Estimates, from a fitted model

Columns: ML-estimated band gap energy [eV]; ML-estimated electronic dielectric constant
NaSmTa₀.₃P₁.₇S₆ | 2.31 5.6
Ag2HfF2(SeO3)2 (Cmce) | 3.17 3.6
Na₀.₅K₀.₅BiO₃ | 2.42 3.8
CoP0.7S0.3O4 | 2.92 3.2
Gd₃HgBrCl₁₀ | 4.43 3.6
CuCoF₄ | 4.04 2.4
Sn₀.₅TeCd₀.₅ | 0.37 18
FeH₂AsO₅ | 2.58 3.5
Rb₃As₂ | 0.56 6.3
CaSiAg₂S₄ | 2.28 5.8
Lu(InSe₂)₃ | 1.35 7.6
ZnS0.19O0.81 | 2.90 4.1
KSnPS5 | 2.54 4.8
Pd0.8Cu0.2I2O6 (Pbca) | 1.71 4.4
tetragonal RbSn₂Cl₅ (I4/mcm) | 3.96 3.9
ScH11Br0.4Cl1.6O6 | 5.89 2.5